Q: What does ML-r2SCAN meta-GGA give for dilute-limit Zn incorporation in Cr (Im-3m, no. 229)?
A: The heat of solution with respect to the pure elemental solute is 0.48 eV.

Task: estimate the ML-r2SCAN meta-GGA result for a dilute Sr solute in W (Pm-3n).
Answer: heat of solution with respect to the pure elemental solute 6.52 eV

Task: estimate the ML-r2SCAN meta-GGA result for a dilute Al solute in Hf (P6/mmm).
Answer: heat of solution with respect to the pure elemental solute -0.53 eV

Task: estimate the ML-r2SCAN meta-GGA result for dilute-limit W incorporation in bcc Mo.
Answer: heat of solution with respect to the pure elemental solute -0.18 eV

Q: What does ML-r2SCAN meta-GGA give for dilute-limit Hf incorporation in Ga (Fm-3m, no. 225)?
A: The heat of solution with respect to the pure elemental solute is -0.98 eV.

Task: estimate the ML-r2SCAN+rVV10 result for dilute-limit Al incorporation in Sb (R-3m, no. 166).
Answer: heat of solution with respect to the pure elemental solute 0.34 eV

Q: What does ML-r2SCAN+rVV10 give for dilute-limit Ir incorporation in Bi (R-3m, no. 166)?
A: The heat of solution with respect to the pure elemental solute is 1.92 eV.